ML-r2SCAN predicts that SrGaAlS4 [Cmcm] has an electron effective mass of 0.41 m₀.

ML-HSE06 gives Na28RaB14Te2S35 [#2] a high-frequency relative permittivity of 3.58.

ML-r2SCAN gives a (101) slab of PtNb2Ti5 [#139] an electron work function of 3.60 eV.

ML-PBEsol with spin–orbit coupling predicts that In4Zr7B3C2 [#123] has an intrinsic resistivity at 300 K of 44.6 μΩ·cm.

ML-r2SCAN gives a (001) slab of PtTaTe5 [#63] an electron work function of 4.98 eV.

ML-r2SCAN with HSE06 band edges predicts that IrSn2 on AlN(0001) (remark: this method failed a lab check) has a φ_Bn of 2.57 eV.

ML-r2SCAN on a learned potential's paths predicts that vacancy-mediated tellurium self-diffusion in NbCrBa2Te6 [#12] (ion charge: -2, path: the easiest) has a diffusion energy barrier of 0.77 eV.

ML-r2SCAN+rVV10 with HSE06 band edges predicts that FeSi(110) deposited on InSbS3(001) has a hole barrier from FeSi into InSbS3 of 0.99 eV.